Surrogate-model predictions

At the ML-estimated HSE06 level, a defect pair of a Mn interstitial defect and C at the Te position in cubic CdTe shows an E_b (E_F at the VBM, positive = bound) of 0.98 eV. At the estimated r2SCAN level, Br migration by the vacancy mechanism in GaN (P63mc) (wurtzite, on N's site, paired with a vacancy of N, charge +3) shows a migration barrier of 3.98 eV. At the estimated r2SCAN level, Mn migration by the vacancy mechanism in NiSi (Pnma) (orthorhombic, on Si's site, paired with a vacancy of Si) shows a migration barrier of 1.72 eV. According to estimated HSE06, interstitial vanadium diffusion in zircon-type HfSiO4 (q=+1) has a migration barrier of 0.76 eV. According to ML-predicted HSE06, vacancy-assisted diffusion of substitutional W on Al sites in corundum Al2O3 (q=-2) has a migration barrier of 2.96 eV. According to ML-estimated HSE06, a defect pair of P at the Ge position and N at the Ge position in zincblende Si0.5Ge0.5 (F-43m, No. 216) (long-range-ordered alloy) (remark: shallow levels aren't counted) has a (+2/+1) CTL above the VBM of 0 eV. At the ML-predicted HSE06 level, Se on N's site next to a vacancy of N in wurtzite AlN (P63mc) shows an E_b (E_F at the VBM, positive = bound) of -1.06 eV. At the ML-estimated HSE06 level, interstitial Be diffusion in rocksalt MgO (q=0) shows a migration barrier of 1.84 eV. According to surrogate HSE06, a defect pair of a vanadium interstitial defect and In at the Ti position in tetragonal SrTiO3 (I4/mcm, No. 140) has an E_b (E_F at midgap, positive = bound) of 0.24 eV. According to ML-HSE06, a defect pair of Ge at the Ga position and C at the Ga position in zincblende GaAs (F-43m, No. 216) (remark: shallow levels aren't counted) has a (+2/0) CTL above the VBM of 0.97 eV. According to ML-predicted HSE06, Sb on Si's site next to interstitial Cu in α-quartz SiO2 (P3221) has an E_b (Sb(Si)^{-1} + Cu(i)^{-1} -> (Sb(Si)–Cu(i))^{-2}, positive = bound) of 0.36 eV. According to ML-predicted HSE06, interstitial B diffusion in cuprite Cu2O (q=+3) has a migration barrier of 1.09 eV. At the ML-estimated HSE06 level, a defect pair of a Cl interstitial defect and Si at the La position in hexagonal La2O3 (P-3m1, No. 164) (remark: shallow levels aren't counted) shows a (+1/0) CTL above the VBM of 2.4 eV. At the surrogate HSE06 level, P migration by the interstitial mechanism in HfO2 (P21/c) (monoclinic, charge +1) shows a migration barrier of 2.31 eV. According to ML-estimated HSE06, a defect pair of a Ni interstitial defect and Mg on a lattice site in diamond-cubic Ge has an E_b (Mg(Ge)^{-2} + Ni(i)^{0} + h⁺ -> (Mg(Ge)–Ni(i))^{-1}, positive = bound) of 0.79 eV. At the ML-HSE06 level, a defect pair of a N monovacancy and Zn at the Si position in beta-Si3N4 shows an E_b (Zn(Si)^{-2} + V(N)^{0} -> (Zn(Si)–V(N))^{-2}, positive = bound) of 1.5 eV. According to estimated HSE06, a defect pair of Zn at the Ce position and C at the Ce position in ceria (CeO2) has an E_b (C(Ce)^{+2} + Zn(Ce)^{+1} -> (C(Ce)–Zn(Ce))^{+3}, positive = bound) of 1.19 eV. According to ML-HSE06, a defect pair of Si at the O position and Nb at the Zr position in monoclinic ZrO2 (remark: shallow levels aren't counted) has a (+7/+5) CTL below the CBM of 3.06 eV. According to ML-HSE06, F on O's site next to Te on O's site in cubic Y2O3 (Ia-3) has an E_b (F(O)^{+1} + Te(O)^{0} -> (F(O)–Te(O))^{+1}, positive = bound) of 0.43 eV. According to ML-HSE06, Mn on Ge's site next to Ta on Ge's site in rutile GeO2 (P42/mnm) has an E_b (neutral defects, positive = bound) of 2.07 eV. According to ML-predicted r2SCAN, vacancy-assisted diffusion of substitutional Y on Ga sites in zincblende GaSb (q=-3) has a migration barrier of 2.08 eV. According to surrogate r2SCAN, interstitial Mo diffusion in wurtzite ZnO (q=+2) has a migration barrier of 1.02 eV. At the estimated HSE06 level, a defect pair of a vanadium interstitial defect and Cl on a lattice site in cubic diamond (C) shows an E_b (Cl(C)^{+1} + vanadium(i)^{+1} -> (Cl(C)–vanadium(i))^{+2}, positive = bound) of 1.58 eV. At the ML-HSE06 level, a defect pair of Si at the Zn position and Fe at the Zn position in InGaZnO4 (P2/m, No. 10) (long-range-ordered alloy) shows an E_b (E_F at midgap, positive = bound) of -0.55 eV. At the estimated HSE06 level, N on O's site next to Y on Zr's site in HfZrO4 (Pc) (an ordered alloy) shows an E_b (N(O)^{+4} + Y(Zr)^{-1} -> (N(O)–Y(Zr))^{+3}, positive = bound) of 0.79 eV. At the ML-r2SCAN level, As migration by the interstitial mechanism in BeO (P63mc) (wurtzite, charge +3) shows a migration barrier of 2.17 eV. According to estimated HSE06, a defect pair of Zn at the Si position and Sn at the Si position in sinoite (Si2N2O) (remark: shallow levels aren't counted) has a (-2/-4) CTL above the VBM of 5.81 eV. According to surrogate HSE06, a defect pair of C at the B position and Ag at the B position in cubic BAs (F-43m, No. 216) has an E_b (Ag(B)^{-1} + C(B)^{+1} -> (Ag(B)–C(B))^{0}, positive = bound) of 1 eV. At the surrogate r2SCAN level, interstitial Cr diffusion in hexagonal BN (q=+1) shows a migration barrier of 0.3 eV. At the ML-predicted HSE06 level, a defect pair of a La monovacancy and Cd at the Al position in rhombohedral perovskite LaAlO3 shows an E_b (Cd(Al)^{+1} + V(La)^{+1} -> (Cd(Al)–V(La))^{+2}, positive = bound) of 1.11 eV. At the ML-estimated HSE06 level, Ag on Si's site next to interstitial Si in diamond cubic Si (Fd-3m) (remark: shallow levels aren't counted) shows a (+1/0) CTL above the VBM of 0.67 eV. At the ML-HSE06 level, a defect pair of a Be interstitial defect and Cl at the Si position in β-SiC (remark: shallow levels aren't counted) shows a (+1/0) CTL above the VBM of 1.82 eV.